Calculated results with some random noise added

| Crystal | Case | Theory | Remark | Binding energy associated with v_Si(-2) + Li_i(+1) → v_Si–Li_i(-1) [eV] |
|---|---|---|---|---|
| diamond cubic Si | vacancy left by a missing Si atom paired with Li at an interstitial site at nearest-neighbour distance | approximate HSE06 | the atom fills the vacancy; the host may rearrange around v_Si(-2) | 1.05 |